Neural-network predictions:

a-SiO₂/a-HfO₂ heterostructure with a ternary oxide interlayer of 50 cation% Na and 50 cation% Nb; ML-r2SCAN (remark: a learned potential made the glass; this method failed a lab check; the HfO2 is largely crystalline); threshold-voltage change (ΔVTH) -1.029 V
PbTi₃O₇ (R-3, #148); ML-r2SCAN; CBM effective mass 3.6 m₀
ZrGa on a 3C-SiC(001) substrate; ML-r2SCAN; interface energy per unit area 1.86 J m-2
AlTlInFe₃BO₁₁ (P-31c, #163); ML-r²SCAN+U; enthalpy of formation -1.86 eV per atom